# Output of a DFT surrogate for real and hypothetical materials (not first-principles results)

With ML-HSE06 hybrid DFT, we obtain for amorphous Te-Ge-Al (22 at.% Ge and 5 at.% Al, balance Te) (remark: a learned potential made the glass) an estimated gap without tail states of 1.3 eV. With ML-HSE06 hybrid DFT, we obtain for amorphous Y54Si36Ti10 oxynitride with 14% N (remark: a learned potential made the glass) an estimated gap with tail states of 4.0 eV. With ML-HSE06 hybrid DFT, we obtain for amorphous tantalum silicon magnesium oxide (Si/(Ta+Si+Mg) = 0.33, Mg/(Ta+Si+Mg) = 0.23) (remark: a learned potential made the glass) an estimated gap with tail states of 5.0 eV. Calculations on amorphous Ge25Sb23Se52 with ML-r2SCAN+D3 (remark: a learned potential made the glass) yield an estimated gap without tail states of 1.4 eV. With ML-r2SCAN meta-GGA, we obtain for amorphous SiTaScON (23.5 at.% Si, 6.5 at.% Ta, 4.1 at.% Sc, 59.4 at.% O and 6.6 at.% N) (remark: a learned potential made the glass) an estimated gap with tail states of 3.3 eV. With ML-r2SCAN+D3, we obtain for amorphous Te38Si5Ga57 (remark: a learned potential made the glass) an estimated gap without tail states of 1.4 eV. Calculations on amorphous Sb-Se-S-Si-Ge (29 at.% Se, 25 at.% S, 11 at.% Si and 6 at.% Ge, balance Sb) with ML-r2SCAN+D3 (remark: a learned potential made the glass) yield an estimated gap without tail states of 1.7 eV. With ML-r2SCAN meta-GGA, we obtain for amorphous strontium lanthanum titanium oxide (La/(Sr+La+Ti) = 0.37, Ti/(Sr+La+Ti) = 0.11) (remark: a learned potential made the glass) an estimated gap with tail states of 3.3 eV.